Estimated by a model fitted to DFT

We ran surrogate r²SCAN+rVV10 on cubic RuAl(110)/rhombohedral RbHoSe2(10-14) (remark: this method failed a lab check: work of separation) and found that its work of separation W_sep is 1.3 J/m2.

When cubic TiW(100) [bcc (100)]/orthorhombic TiSi(210) is calculated with surrogate r²SCAN+rVV10, the work of separation W_sep is 3.3 J/m2.

When rhombohedral ZnSnF6(01-12)/orthorhombic FeP2(001) is calculated with surrogate r²SCAN+rVV10, the work of separation W_sep is 1.2 J/m2.

We ran surrogate r²SCAN+rVV10 on tetragonal Cu2ZnGeS4(110)/rhombohedral CaCN2(01-12) and found that its work of separation W_sep is 0.6 J/m2.

We ran surrogate r²SCAN+rVV10 on Fm-3m LaSe(100) on Pm-3n Nb3Pt(110) and found that its work of separation W_sep is 2.3 J/m2.

We ran surrogate r²SCAN+rVV10 on rhombohedral NaLuS2(0001)/tetragonal LaCuOS(001) and found that its work of separation W_sep is 1.1 J/m2.

When cubic TaIr3(111)/cubic Pt(110) is calculated with surrogate r²SCAN+rVV10, the work of separation W_sep is 4.5 J/m2.

When C2/m NbSb2(10-1) on P4/mmm TaRu(101) is calculated with surrogate r²SCAN+rVV10, the work of separation W_sep is 2.5 J/m2.

When orthorhombic ZrGe2(001)/hexagonal V2GaC(0001) is calculated with surrogate r²SCAN+rVV10, the work of separation W_sep is 3.9 J/m2.

When hexagonal NbN(10-10)/W(111) [Pm-3n] is calculated with surrogate r²SCAN+rVV10, the work of separation W_sep is 4.1 J/m2.

When cubic TbHg(111)/orthorhombic ScSi(010) is calculated with surrogate r²SCAN+rVV10, the work of separation W_sep is 2 J/m2.

We ran surrogate r²SCAN+rVV10 on cubic Bi2Ir2O7(100)/cubic Ta(100) and found that its work of separation W_sep is 5 J/m2.

When tetragonal MgSb2O6(001)/cubic CdTe(100) is calculated with surrogate r²SCAN+rVV10, the work of separation W_sep is 0.8 J/m2.

When CuPd(110) on BaF2(111) (fluorite structure) is calculated with surrogate r²SCAN+rVV10 (remark: this method failed a lab check: a work of adhesion's change between two substrates), the work of separation W_sep is 0.6 J/m2.

When cubic CuAu3(100)/cubic LaRu2(100) is calculated with surrogate r²SCAN+rVV10, the work of separation W_sep is 3.2 J/m2.

When hexagonal ScB2(0001)/cubic Pt(111) is calculated with surrogate r²SCAN+rVV10, the work of separation W_sep is 5.6 J/m2.

When NiAl(110) on top of baddeleyite-type ZrO2(−111) is calculated with surrogate r²SCAN+rVV10 (remark: this method failed a lab check: a work of adhesion's change between two substrates), the work of separation W_sep is 1 J/m2.

We ran surrogate r²SCAN+rVV10 on F-43m InAs(110) on Fm-3m CdF2(110) and found that its work of separation W_sep is 0.7 J/m2.

We ran surrogate r²SCAN+rVV10 on hexagonal TaS2(0001)/GaSe(0001) [P-6m2] (remark: this method failed a lab check: work of separation) and found that its work of separation W_sep is 0.3 J/m2.

When cubic Rh(100)/monoclinic LaTaO4(100) is calculated with surrogate r²SCAN+rVV10 (remark: this method failed a lab check: work of separation), the work of separation W_sep is 1.4 J/m2.

We ran surrogate r²SCAN+rVV10 on tetragonal Ta3B2(100)/orthorhombic CaTi2O4(010) and found that its work of separation W_sep is 3.2 J/m2.

We ran surrogate r²SCAN+rVV10 on tetragonal CuAl2(211)/orthorhombic HfSi2(010) and found that its work of separation W_sep is 3.2 J/m2.

We ran surrogate r²SCAN+rVV10 on cubic Ni(111)/tetragonal SrGa4(112) and found that its work of separation W_sep is 2.8 J/m2.

We ran surrogate r²SCAN+rVV10 on tetragonal Bi2O2Se(101)/monoclinic ZrMo2O8(20-1) and found that its work of separation W_sep is 0.6 J/m2.

We ran surrogate r²SCAN+rVV10 on rhombohedral LaCuO3(01-12)/tetragonal Ca4Bi2O(001) (remark: this method failed a lab check: work of separation) and found that its work of separation W_sep is 2.6 J/m2.

When Fd-3m NdMg2(100) on Pm-3m PbTiO3(100) is calculated with surrogate r²SCAN+rVV10 (remark: this method failed a lab check: work of separation), the work of separation W_sep is 2.3 J/m2.

When tetragonal NbPd3(112)/orthorhombic GdScO3(110) is calculated with surrogate r²SCAN+rVV10 (remark: this method failed a lab check: work of separation), the work of separation W_sep is 2.1 J/m2.

We ran surrogate r²SCAN+rVV10 on hexagonal Ti(10-10)/cubic Al(111) and found that its work of separation W_sep is 3.6 J/m2.

When Rh(001) on Sr-ended SrSnO3(010) (orthorhombic perovskite structure) is calculated with surrogate r²SCAN+rVV10 (remark: this method failed a lab check: a work of adhesion's change between two substrates), the work of separation W_sep is 1.2 J/m2.

When tetragonal RuO2(100)/tetragonal WSi2(110) is calculated with surrogate r²SCAN+rVV10, the work of separation W_sep is 3 J/m2.

We ran surrogate r²SCAN+rVV10 on orthorhombic ZrSi(001)/tetragonal Nb5Te4(100) and found that its work of separation W_sep is 1.1 J/m2.

We ran surrogate r²SCAN+rVV10 on P6/mmm ScB2(10-11) on P42/mnm CoGa3(111) and found that its work of separation W_sep is 2.5 J/m2.